# Properties predicted by machine learning for materials that may not exist (not first-principles results)

Calculations on La0.5Bi0.5ScO3/PbSnO3 on BaZrO3(001) with an ML model of a dielectric-dependent hybrid+SOC (remark: this method failed a lab check) yield a conduction band offset of the second layer with respect to the first layer of -0.93 eV.

Calculations on the β-In0.25Al0.75GaO3/β-In0.5Al1.5O3 heterojunction, pseudomorphic on β-Ga2O3(−201) with an ML model of a dielectric-dependent hybrid+SOC (remark: this method failed a lab check) yield a conduction band offset of the second layer with respect to the first layer of 0.49 eV.

Calculations on YScO3/SrZr0.75Sn0.25O3 on NaTa0.75Nb0.25O3(001) with an ML model of a dielectric-dependent hybrid+SOC (remark: this method failed a lab check) yield a conduction band offset of the second layer with respect to the first layer of -1.02 eV.

With an ML model of a dielectric-dependent hybrid+SOC, we obtain for PbHfO3/SrHfO3 on Ca0.5Pb0.5Zr0.5Hf0.5O3(001) (remark: this method failed a lab check) a conduction band offset of the second layer with respect to the first layer of 1.76 eV.

Calculations on Sr0.5Ca0.5Hf0.25Sn0.75O3/LaInO3 on SrHfO3(001) with an ML model of a dielectric-dependent hybrid+SOC (remark: this method failed a lab check) yield a conduction band offset of the second layer with respect to the first layer of 0.51 eV.

With an ML model of a dielectric-dependent hybrid+SOC, we obtain for the β-Al0.25In0.5Ga1.25O3/β-Ga1.75In0.25O3 heterojunction, pseudomorphic on β-Al1.5In0.5O3(010) (remark: this method failed a lab check) a conduction band offset of the second layer with respect to the first layer of 0.07 eV.

With an ML model of a dielectric-dependent hybrid+SOC, we obtain for the YScO3/CaHfO3 heterojunction, pseudomorphic on SrTiO3(001) (remark: this method failed a lab check) a conduction band offset of the second layer with respect to the first layer of -0.55 eV.

Calculations on LaAl0.5Sc0.5O3/Ba0.5Ca0.5TiO3 on Ba0.5Pb0.5TiO3(001) with an ML model of a dielectric-dependent hybrid+SOC (remark: this method failed a lab check) yield a conduction band offset of the second layer with respect to the first layer of -2.82 eV.